Machine-learning estimates, not calculations

Calculations on one W atom in place of a host S atom immediately neighbouring a single W vacancy in bulk 2H-WS2 with ML-predicted HSE06 (remark: shallow levels aren't counted) yield a -2/-3 level relative to the VBM of 1.4 eV.

Calculations on Fe substituting for Zr directly beside one Na atom in an interstitial position in monoclinic ZrO2 with ML-HSE06 yield a complex binding energy for total charge +3 of 0.01 eV.

With surrogate HSE06, we obtain for F on O's site next to Si on Hf's site in Hf0.5Zr0.5O2 in hafnia's polar orthorhombic form, with Hf and Zr in alternate (001) planes (remark: shallow levels aren't counted) a -3/-5 thermodynamic level (from VBM) of 5.42 eV.

Calculations on Cd migration by the vacancy mechanism in Sc2O3 (Ia-3) (bixbyite, on Sc's site, paired with a vacancy of Sc, charge -4) with ML-estimated HSE06 yield a kinetic barrier to long-range diffusion of 2.36 eV.